Estimated by a model fitted to DFT

Pm-3m Ca3SnO(110) on P213 OsSi(110) by ML-r²SCAN+rVV10 => W_sep 2.14 J/m^2
P63/mcm Zr5Si3(10-10) on I4/mmm NbGa3(112) by ML-r²SCAN+rVV10 => W_sep 3.5 J/m^2
Fm-3m Co2FeGa (100)/F-43m InP (110) by ML-r²SCAN+rVV10 (remark: this method failed a lab check: work of separation) => W_sep 2.46 J/m^2
Cmcm ZrGe2(021) on Pnma CsPbBr3(010) by ML-r²SCAN+rVV10 (remark: this method failed a lab check: work of separation) => W_sep 0.52 J/m^2
I4/mmm In (001)/I-42d CuInSe2 (110) by ML-r²SCAN+rVV10 (remark: this method failed a lab check: work of separation) => W_sep 0.62 J/m^2
P63mc InN (0001)A/P63mc CdS (10-10) by ML-r²SCAN+rVV10 => W_sep 0.99 J/m^2
Pm-3m SrHg (100)/I4/mmm Gd2BiO2 (001) by ML-r²SCAN+rVV10 => W_sep 2.56 J/m^2
P63/mmc Hf (10-10)/I41/amd ThSiO4 (110) by ML-r²SCAN+rVV10 (remark: this method failed a lab check: work of separation) => W_sep 2.03 J/m^2
I4/m Nb4N5 (001)/Pm-3m MgAg (100) by ML-r²SCAN+rVV10 => W_sep 1.8 J/m^2
F-43m HfPdSn (110)/Pnma GdScO3 (100) by ML-r²SCAN+rVV10 => W_sep 1.81 J/m^2
Pnma Nb2C (100)/R-3c NaNO3 (10-14) by ML-r²SCAN+rVV10 (remark: this method failed a lab check: work of separation) => W_sep 2.29 J/m^2
Fd-3m Fe3O4 (100)/I4/mmm Mn3Ga (001) by ML-r²SCAN+rVV10 => W_sep 2.59 J/m^2
C-terminated tungsten carbide-type WC (0001) covered by Ag (001) by ML-r²SCAN+rVV10 (remark: this method has passed no lab check, and failed one on pairs that react) => W_sep 2.57 J/m^2
I4/mmm TiAl3 (001)/I4/mcm RbN3 (001) by ML-r²SCAN+rVV10 (remark: this method failed a lab check: work of separation) => W_sep 1.36 J/m^2
C2/m Pt3Si (10-1)/R-3c LaAlO3 (11-20) by ML-r²SCAN+rVV10 (remark: this method failed a lab check: work of separation) => W_sep 1.95 J/m^2
Pnma HfSi(001) on Fm-3m Pb(100) by ML-r²SCAN+rVV10 => W_sep 1.47 J/m^2